Approximate values from a learned model.

Calculations on a (001) slab of H4 Mg1 Sr1 in Cmcm (from the bulk band edges) with ML-HSE yield a VBM depth below vacuum of 5.17 eV. With ML-PBE0, we obtain for Fr3Na2NpPbF12 in Ibam (remark: without LO-TO splitting) a top zone-centre optical mode of 483 cm⁻¹. Calculations on tetragonal TiAl(110) with a tetragonal ZrSiS(001) overlayer, lattice match 2 with ML-r2SCAN+rVV10 (remark: this method failed a lab check) yield a work of interfacial separation of 1.50 J/m2. With ML-r2SCAN+rVV10 with HSE06 band edges, we obtain for hexagonal V$_2$AlC(0001) on top of hexagonal AlN(10$\bar{1}$0) (remark: this method failed a lab check) an electron barrier height of 2.51 eV. With ML-r2SCAN with hybrid band edges, we obtain for an amorphous B$_{0.7}$La$_{0.3}$O$_{0.91}$N$_{0.39}$/GaN gate stack (remark: a learned potential made the glass; this method failed a lab check) a conduction band offset (B$_{0.7}$La$_{0.3}$O$_{0.91}$N$_{0.39}$ minus GaN) of 2.66 eV. Calculations on the (113) surface of BaSr4Mg5 in P4/mmm with ML-r²SCAN yield an electron work function of 2.78 eV. With an ML model of a dielectric-dependent hybrid with spin–orbit coupling, we obtain for the PbTiO$_3$/BaZr$_{0.5}$Sn$_{0.5}$O$_3$ heterojunction, (001) orientation, at the in-plane lattice constant of Ba$_{0.5}$Pb$_{0.5}$HfO$_3$ (remark: this method failed a lab check) a conduction band offset E$_c$(BaZr$_{0.5}$Sn$_{0.5}$O$_3$) − E$_c$(PbTiO$_3$) of 2.88 eV. Calculations on amorphous Fe77Co12Zr11 with ML-r²SCAN (remark: a learned potential made the glass) yield a gravimetric density of 7.66 g/cm3. With ML-r2SCAN+rVV10, we obtain for bilayer WSe2O4 (remark: this method failed a lab check) an interlayer separation energy of 0.371 J/m2. Calculations on K3GaB4O9 in P21/m with ML-r²SCAN (remark: without LO-TO splitting) yield a top zone-centre optical mode of 1483 cm⁻¹. Calculations on SiAs glass (atomic ratio Si:As = 74:26) with ML-r2SCAN+rVV10 (remark: a learned potential made the glass) yield a formation energy of 0.10 eV per atom. Calculations on Cl6 Na2 Re1 in Fm$\bar{3}$m with ML-r2SCAN+rVV10 yield a bulk modulus B$_0$ of 21.8 GPa.